# Neural-network predictions for possibly hypothetical materials

Compound & Functional & Remark & Result \\
\hline
amorphous La2Ta2O9 on monolayer MoTe2 & ML-r²SCAN with hybrid band edges & a learned potential made the glass; this method failed a lab check & ΔE$_c$ (La$_2$Ta$_2$O$_9$ relative to MoTe$_2$) 1.93 eV \\
amorphous Al$_{0.7}$Ga$_{0.3}$O$_{1.5}$/1L-MoTe$_2$ insulator-semiconductor interface & ML-r²SCAN with hybrid band edges & a learned potential made the glass; this method failed a lab check & ΔE$_c$ (Al$_{0.7}$Ga$_{0.3}$O$_{1.5}$ relative to MoTe$_2$) 0.73 eV \\
amorphous Hf$_{0.6}$Pr$_{0.4}$O$_{1.31}$N$_{0.33}$/GaN insulator-semiconductor interface & ML-r²SCAN with hybrid band edges & a learned potential made the glass; this method failed a lab check; 4f levels left out & ΔE$_c$ (Hf$_{0.6}$Pr$_{0.4}$O$_{1.31}$N$_{0.33}$ relative to GaN) 1.39 eV \\
amorphous Ba0.7Nb0.3O1.45 on monolayer WSe2 & ML-r²SCAN with hybrid band edges & a learned potential made the glass; this method failed a lab check & ΔE$_c$ (Ba$_{0.7}$Nb$_{0.3}$O$_{1.45}$ relative to WSe$_2$) 2.72 eV \\